{"compound": "amorphous Hf25As15Te60", "method": "ML-r2SCAN+rVV10", "remark": "a learned potential made the glass", "Young's modulus [GPa]": 29.4}
{"compound": "C14H18I2N2S2", "space_group": "P-1", "method": "ML-r2SCAN+rVV10", "predicted band gap [eV]": 2.57}
{"compound": "Hf3IrCu2", "space_group": "P-3m1", "system": "(10-12) surface", "method": "ML-DFT-r2SCAN", "work function [eV]": 4.03}
{"compound": "Ti2Cu", "space_group": "I4/mmm", "system": "neutral Cu vacancy, Cu-rich", "method": "ML-DFT-r2SCAN", "formation energy [eV]": 1.31}
{"compound": "HgZn3Se4", "space_group": "Pmn21", "system": "Li on Hg's site", "method": "ML-DD-RSH-CAM", "remark": "further charges may be stable", "transition level above valence band (0/-1) [eV]": 0.08}
{"compound": "P63/mmc Hf(0001) on I-43m Ca4Al6O13(100)", "method": "ML-r2SCAN+rVV10 with HSE06 band edges", "remark": "this method failed a lab check", "electron barrier [eV]": 1.07}
{"compound": "As1 Bi1 In2(001) slab", "space_group": "I4̄2d, tetragonal", "method": "ML-DFT-r2SCAN", "surface energy [J/m²]": 0.50}
{"compound": "As1 Au6 Rb1 S9 Th3", "space_group": "P2₁/c, monoclinic", "method": "ML-DFT-HSE06", "electronic permittivity": 7.04}
{"compound": "Al (aluminum)", "system": "dilute Sr impurity", "method": "ML-DFT-r2SCAN", "heat of solution from its element [eV]": 1.71}
{"compound": "Bi1 In2 Ir1 O8", "space_group": "Cmmm, orthorhombic", "method": "ML-DFT-r2SCAN", "remark": "without LO-TO splitting", "highest zone-center phonon frequency [cm⁻¹]": 744}
{"compound": "F-43m InAs(110) on I-42d CuGaS2(101)", "method": "ML-r2SCAN+rVV10", "remark": "this method failed a lab check", "work of separation [J/m²]": 0.68}
{"compound": "Y4Zn3Sn", "space_group": "Im-3m", "method": "ML-DFT-r2SCAN", "formation energy [eV per atom]": -0.48}
{"compound": "Ba3 Rh1(010) slab", "space_group": "Cmmm, orthorhombic", "method": "ML-DFT-r2SCAN", "work function [eV]": 2.32}
{"compound": "AlGaN (6.25% Al)–InAlN (37.5% In) heterointerface, strained to AlN (0001)", "method": "ML-HSE06 + SOC", "remark": "this method failed a lab check", "hole barrier from the first layer into the second [eV]": -0.17}
{"compound": "Au1 Br2 Cl1", "space_group": "P3m1, trigonal", "method": "ML-r2SCAN+rVV10", "shear modulus [GPa]": 6.9}
{"compound": "cubic SrTiO₃(110) covered by tetragonal W₂B(101)", "method": "ML-r2SCAN+rVV10 with HSE06 band edges", "remark": "this method failed a lab check", "electron barrier [eV]": 0.19}
{"compound": "Ag2 Cd1 S1 Se3 Sn1", "space_group": "Cm, monoclinic", "system": "nitrogen incorporated on the selenium sublattice", "method": "ML-DFT-HSE06", "remark": "further charges may be stable", "transition level above valence band (0/-1) [eV]": 0.36}
{"compound": "Ca1 F6 Sr1 V1", "space_group": "P3̄1c, trigonal", "system": "at 300 K", "method": "ML-r2SCAN+U", "isotopically pure lattice thermal conductivity [W/(m K)]": 2.85}
{"compound": "L12 VRh₃(110)/orthorhombic SrHfO₃(010)", "method": "ML-r2SCAN+rVV10", "remark": "this method failed a lab check", "work of separation [J/m²]": 2.32}
{"compound": "K0.5Na0.5NbO3/Sr0.5Ca0.5HfO3 on NaTa0.5Sb0.5O3(001)", "method": "an ML model of a dielectric-dependent hybrid + SOC", "remark": "this method failed a lab check", "hole barrier from the first layer into the second [eV]": 0.24}
{"compound": "Pd", "space_group": "Fm-3m", "system": "Pd migration by the vacancy mechanism, path: the easiest", "method": "ML-r2SCAN on a learned potential's paths", "migration barrier [eV]": 0.98}
{"compound": "Ba2 Mn1 O6 Zr1", "space_group": "Fm3̄m, cubic", "method": "ML-HSE06, on the structure from r2SCAN+U", "electronic permittivity": 5.38}
{"compound": "Cr1 Ni3 Pt4", "space_group": "I4/mmm, tetragonal", "method": "ML-DFT-r2SCAN", "predicted band gap [eV]": 0.00}
{"compound": "crystalline RhC on top of amorphous ZrO₂", "method": "ML-DFT-r2SCAN", "remark": "a learned potential made the glass; this method failed a lab check", "effective work function [eV]": 4.30}